These calculated values have been blurred a little, so none is exact

According to approximate HSE06, a nearest-neighbor pair of the As vacancy and the Al vacancy in zinc-blende AlAs has a ε(0/-2) above the valence band maximum of 0.69 eV.

According to approximate HSE06, the nearest-neighbour pair of the O_i defect and Si occupying one Hf site in monoclinic HfO2 (P21/c) (remark: some electrons of Si_Hf–O_i(-4) may be the host's own; Si_Hf–O_i(-4) may not be converged) has an energy of the -2/-4 transition above the valence band top of 5.48 eV.

At the approximate HSE06 level, F substituting for N as a nearest neighbour of one Li atom in place of a host Ga atom in hexagonal GaN shows a binding energy for F_N(+2) + Li_Ga(-1) → F_N–Li_Ga(+1) of 2.42 eV.

At the approximate HSE06 level, the Si vacancy paired with an extra, interstitial H atom in 4H-SiC (remark: v_Si–H_i(+1) can rearrange into a lower defect; v_Si–H_i can rearrange into a lower defect; at or just beyond a band edge in HSE06) shows a ε(+1/0) above the valence band maximum of -0.12 eV.

According to approximate HSE06, the As vacancy beside a S atom occupying an As site in zinc-blende GaAs (remark: the host may rearrange around S_As–v_As(0); S_As–v_As can rearrange into a lower defect) has an energy of the +2/0 transition above the valence band top of 0.02 eV.

At the approximate HSE06 level, a complex of F on the O site and an extra, interstitial O atom in alpha-Al2O3 (remark: the host may rearrange around F_O–O_i(+2)) shows a pair binding energy (F_O(+1) + O_i(+1) → F_O–O_i(+2)) of 0.66 eV.

At the approximate r2SCAN level, interstitial P atoms, q = -1 in bulk 2H-WS2 shows a migration enthalpy (within the (0 0 1) plane) of 1.78 eV.

At the approximate HSE06 level, F on the O sublattice next to Cl occupying one O site in monoclinic ZrO2 (P21/c) (remark: the host may rearrange around Cl_O(+3)) shows a Fermi-level-dependent binding energy at the host's own trapped hole's level of -0.68 eV.

According to approximate HSE06, chlorine at a sulfur site next to a niobium atom occupying a molybdenum site in molybdenite (MoS2) (P63/mmc) has a neutral complex dissociation energy of 1.37 eV.

At the approximate HSE06 level, C on O's site next to Mg on Ga's site in β-Ga2O3 shows a binding energy (positive if they attract) (C_O(+3) + Mg_Ga(-1) → C_O–Mg_Ga(+2)) of 1.2 eV.

According to approximate r2SCAN, migration of interstitial bromine in ZnO (P63mc) (wurtzite, charge +1) (remark: In r2SCAN a form with the displaced host atom further from the guest, or the host further rearranged, lies up to 0.2 eV below the lowest compact form) has a migration barrier (within the (0 0 1) plane) of 0.15 eV.

According to approximate HSE06, a complex of an yttrium atom occupying a lanthanum site and the lanthanum vacancy in hexagonal La2O3 (remark: the host may rearrange around Y_La–v_La(-1)) has a -1/-3 ionization level above the VBM of 1.88 eV.

According to approximate HSE06, chlorine at an oxygen site paired with chlorine at an oxygen site in cuprite Cu2O (remark: the host may rearrange around Cl_O(-1)) has a binding energy (positive if they attract) (Cl_O(-1) + Cl_O(+1) → Cl_O–Cl_O(0)) of 0.87 eV.

According to approximate HSE06, the first-neighbour pair formed by an extra H atom between lattice sites and the V_Ge defect in diamond-cubic Ge (Fd-3m) has a complex binding energy with E_F at the conduction band's bottom of 1.44 eV.

At the approximate HSE06 level, an extra Li atom between lattice sites paired with a single Si vacancy at nearest-neighbour distance in alpha-quartz SiO2 (P3221) (remark: the host may rearrange around v_Si–Li_i(0)) shows a binding energy (positive if they attract) (v_Si(-1) + Li_i(+1) → v_Si–Li_i(0)) of 2.62 eV.

At the approximate HSE06 level, one Si atom in place of a host In atom adjacent to one Si atom in place of a host In atom in bixbyite In2O3 shows a binding energy (attraction positive) for Si_In(+1) + Si_In(+1) → Si_In–Si_In(+2) of 0.36 eV.

At the approximate HSE06 level, a nearest-neighbor pair of the Mg vacancy and Na in place of one Mg atom in rock-salt MgO shows a binding energy (Fermi level at mid-gap) of -0.95 eV.

According to approximate HSE06, N on C's site next to Sn on C's site in C (Fd-3m) has a position of the 0/-1 level above the VBM of 3.87 eV.

According to approximate HSE06, Al at a site normally held by Zn paired with a single H interstitial at nearest-neighbour distance in zinc-blende ZnS has a neutral binding energy of 2.62 eV.

At the approximate r2SCAN level, B on the C site paired with a C vacancy in rock-salt TiC shows a migration barrier (in all three dimensions) of 2.19 eV.

According to approximate HSE06, substitutional Li on the Zn sublattice paired with a vacancy on the In site in crystalline InGaZnO4, with Ga and Zn ordered in rows (remark: Li_Zn–v_In(+1) can rearrange into a lower defect; the host may rearrange around Li_Zn–v_In(+1); a lower state of Li_Zn–v_In(+1) may be missing; Li_Zn–v_In(0) can rearrange into a lower defect; the host may rearrange around Li_Zn–v_In(0); Li_Zn–v_In can rearrange into a lower defect) has an energy of the +1/0 transition above the valence band top of 0.25 eV.

At the approximate HSE06 level, the Si monovacancy and the O interstitial side by side in beta-Si3N4 (P63/m) (remark: v_Si–O_i(0) can rearrange into a lower defect; v_Si–O_i can rearrange into a lower defect; v_Si can rearrange into a lower defect) shows a binding energy for all-neutral constituents of 2.73 eV.

At the approximate HSE06 level, the Si_As-V_B complex in c-BAs shows a stabilization energy of the pair in Si_As(-1) + v_B(0) + h⁺ → Si_As–v_B(0) of 0.93 eV.

At the approximate r2SCAN level, vacancy-assisted Al on Ti sites (with V_Ti), q = -5 in TiO2 (anatase) (remark: The guest and the vacancy have formal charges of one sign, so they may repel, and be kept together only by the definition) shows a hopping barrier for long-range diffusion (within the (1 0 -1) plane) of 2.49 eV.

At the approximate r2SCAN level, the 0 state of Ru interstitial in ZnSe (zinc-blende, unpaired electrons: 2) shows a diffusion barrier (in all three dimensions) of 0.54 eV.

At the approximate HSE06 level, Zn substituting for Si and one Cu atom in an interstitial position on neighbouring sites in silicon shows a binding energy of the complex formed via Zn_Si(0) + Cu_i(+1) → Zn_Si–Cu_i(+1) of 0.76 eV.

According to approximate r2SCAN, B atom at an interstitial site carrying total charge +3 in ZrSiO4 (I41/amd) (zircon-type) has a migration enthalpy (along [0 0 1]) of 0.77 eV.

At the approximate HSE06 level, the P-on-Si substitution directly beside Sb substituting for Si in SiGe, ordered as zinc blende (the real alloy is random) shows a +2/+1 ionization level above the VBM of 0.71 eV.

According to approximate HSE06, a complex of a N atom occupying an O site and an O_N substitution in sinoite (Si2N2O) has an energy released by the reaction N_O(-1) + O_N(-1) → N_O–O_N(-2) of 0.37 eV.

At the approximate HSE06 level, the Sc_Ti substitutional defect paired with Sc on the Ti sublattice at nearest-neighbour distance in tetragonal SrTiO3 (I4/mcm) (remark: sensitive to the host's soft mode; the perfect host can distort, which the reference lacks) shows a pair binding energy for a Fermi level at the host's own trapped hole's level of 0.55 eV.

According to approximate r2SCAN, interstitial P diffusion in SnO2 (P42/mnm) (rutile, charge +5) (remark: r2SCAN's barrier changed by +0.60 eV from the smaller supercell to the larger, so it may not be converged in the cell's size) has a hopping barrier for long-range diffusion (along [0 0 1]) of 0.73 eV.

At the approximate HSE06 level, Y substituting for Ca as a nearest neighbour of a single Na atom replacing Ca in fluorite CaF2 (remark: the host may rearrange around Na_Ca–Y_Ca(-2); the host may rearrange around Y_Ca(-1)) shows a binding energy evaluated at the conduction band's bottom of -0.63 eV.